Rough figures, taken from calculations and perturbed at random.

For the complex formed by a Li substitutional on Ga and a Fe substitutional on Ga in wurtzite GaN (P63mc, no. 186), the pair binding energy (isolated defects minus complex) for Fermi energy at the conduction band edge expected from approximate HSE06 is -0.5 eV.
Our approximate r2SCAN estimate of the pair binding energy (isolated defects minus complex) for N_P[0] + Zn_In[−1] → (N_P-Zn_In)[−1] for the complex formed by a Zn substitutional on In and a N substitutional on P in zinc-blende InP is -0.2 eV.
This section concerns the complex formed by a H interstitial defect and a P substitutional on Si in 4H-SiC, whose pair binding energy (isolated defects minus complex) for P_Si[+1] + H_i[−1] → (P_Si-H_i)[0] in approximate r2SCAN is 0.43 eV.
We report the approximate HSE06 pair binding energy (isolated defects minus complex) for Fermi energy at the valence band edge for the complex formed by a C interstitial defect and a substitutional Ge atom in Si-I as about -0.24 eV.
In the approximate r2SCAN description of the complex formed by a S substitutional on N and a Ga substitutional on Al in 2H-AlN, the pair binding energy (isolated defects minus complex) for Ga_Al[0] + S_N[0] → (Ga_Al-S_N)[0] is 0.64 eV.
Here the pair binding energy (isolated defects minus complex) for Al_B[0] + N_B[0] → (Al_B-N_B)[0] for the complex formed by N on the B site and an Al substitutional on B in h-BN is given by approximate PBE0 as 0.05 eV.
Density functional theory with approximate HSE06 puts the pair binding energy (isolated defects minus complex) for Fermi level at the host's own trapped hole's level for the complex formed by the Sc vacancy and a Zr substitutional on Sc in cubic Sc2O3 (Ia-3, no. 206) (remark: the host may rearrange around Zr_Sc–v_Sc(+2); the host may rearrange around v_Sc(+2); a lower state of v_Sc(+2) may be missing) at about -0.1 eV.
As for the complex formed by interstitial F and interstitial F in fluorite CaF2, the pair binding energy (isolated defects minus complex) for F_i[−1] + F_i[0] → (F_i-F_i)[−1] with approximate HSE06 comes out at about -0.04 eV.
Applied to Fe on Ga's site next to interstitial Li in β-Ga2O3 (C2/m), approximate PBE0 gives the pair binding energy (isolated defects minus complex) for Fe_Ga[0] + Li_i[+1] → (Fe_Ga-Li_i)[+1] as -0.3 eV.
Applied to the complex formed by the O vacancy and Ga on the Zn site in InGaZnO4 (P2/m, no. 10, modeled as an ordered alloy), approximate r2SCAN gives the pair binding energy (isolated defects minus complex) for Ga_Zn[+1] + V_O[+2] → (Ga_Zn-V_O)[+3] as about -0.90 eV.
Within the approximate HSE06 approximation, the pair binding energy (isolated defects minus complex) for As_Si[+1] + P_Si[+1] + e⁻ → (As_Si-P_Si)[+1] for the complex formed by a P substitutional on Si and an As substitutional on Si in zinc-blende Si0.5Ge0.5 (modeled as an ordered alloy) (remark: As_Si–P_Si(+1) can rearrange into a lower defect; As_Si–P_Si can rearrange into a lower defect; P_Si(+1) can rearrange into a lower defect) takes the value 0.26 eV.
The value we adopt for the approximate HSE06 pair binding energy (isolated defects minus complex) for Sb_Sn[+1] + V_O[0] → (Sb_Sn-V_O)[+1] of the complex formed by the O vacancy and a Sb substitutional on Sn in rutile SnO2 is 0.67 eV.
[approximate HSE06] The pair binding energy (isolated defects minus complex) for Cl_O[+3] + Ta_Zr[+1] → (Cl_O-Ta_Zr)[+4] for the complex formed by a Ta substitutional on Zr and a Cl substitutional on O in monoclinic ZrO2 (remark: the host may rearrange around Cl_O(+3)) is about -0.46 eV.
For a system consisting of the complex formed by the O vacancy and a Si substitutional on Zr in monoclinic ZrO2 (P21/c, no. 14), the approximate PBE0 pair binding energy (isolated defects minus complex) for Si_Zr[0] + V_O[+2] → (Si_Zr-V_O)[+2] is 1.10 eV.
